Predictions of a model fitted to DFT.

| Formula | Space group | Theory | Formation energy [eV/atom] |
|---|---|---|---|
| Au2SnTe2 | R-3m, no. 166 | ML-r2SCAN+rVV10 | -0.06 |